# A fitted model's guesses for possibly hypothetical materials

ML-r2SCAN meta-GGA run on NbScP (I4/mmm) finished: intraband plasma frequency = 3.76 eV
ML-r2SCAN meta-GGA run on Y5Ir2Ag (I4/mcm) finished: intraband plasma frequency = 2.21 eV
ML-r2SCAN+rVV10 run on Sr4NiBiO (Cmcm) finished: intraband plasma frequency = 2.01 eV
ML-r2SCAN meta-GGA run on Nb4GaGeSb2 (P-6m2) finished: intraband plasma energy at the r2SCAN level = 2.92 eV
ML-r2SCAN meta-GGA run on Sc5ZrSn3 (P63/mcm) finished: intraband plasma frequency = 2.27 eV
ML-r2SCAN meta-GGA run on YTiIrCu (Pm) finished: intraband plasma frequency = 3.08 eV
ML-r2SCAN meta-GGA run on Ba2AuSi (Cmcm) finished: intraband plasma frequency = 2.36 eV
ML-r2SCAN+rVV10 run on Dy4IrAsS2 (P2/m) finished: intraband plasma frequency = 3.09 eV
ML-r2SCAN meta-GGA run on HfIn2NiPd2Pt6 (Immm) finished: intraband plasma frequency = 3.48 eV
ML-r2SCAN meta-GGA run on CeZrBe2Ge2 (P-3m1) finished: intraband plasma frequency = 3.12 eV
ML-r2SCAN meta-GGA run on Zr12Zn10Ag5Au3 (P3m1) finished: intraband plasma frequency = 1.82 eV
ML-r2SCAN meta-GGA run on Y5NiAg4 (P4/mmm) finished: intraband plasma frequency = 4.77 eV
ML-r2SCAN meta-GGA run on Zr5SiPt2 (Pbam) finished: intraband plasma frequency = 2.38 eV
ML-r2SCAN meta-GGA run on Y8As3NSe4 (R-3m) finished: intraband plasma frequency = 3.55 eV
ML-r2SCAN meta-GGA run on MnPd6Al5 (Cmmm) finished: intraband plasma frequency = 5.95 eV
ML-r2SCAN+rVV10, from the Fermi surface run on MgTa3Ti5N10 (P-31m) finished: ⟨ħω_p⟩ = 4.66 eV
ML-r2SCAN meta-GGA run on Sc4CaAu3 (Pmm2) finished: intraband plasma frequency = 2.66 eV
ML-r2SCAN meta-GGA run on V3Si3Ru10 (P63/mmc) finished: intraband plasma frequency = 2.61 eV
ML-r2SCAN+rVV10 run on BaScTe9Pd4 (P21/m) finished: intraband plasma frequency = 2.43 eV
ML-r2SCAN meta-GGA run on ScTi (Pmmn) finished: intraband plasma frequency = 2.17 eV
ML-r2SCAN meta-GGA run on Al6Fe25Si5As4 (Pmn21) finished: intraband plasma frequency = 2.16 eV
ML-r2SCAN meta-GGA run on NbNi4GeAs2 (R-3m) finished: intraband plasma frequency = 3.82 eV
ML-r2SCAN meta-GGA run on BaBe13 (Fm-3c) finished: intraband plasma frequency = 2.83 eV
ML-r2SCAN meta-GGA run on SrSc2In3 (P4/mmm) finished: intraband plasma frequency = 3.40 eV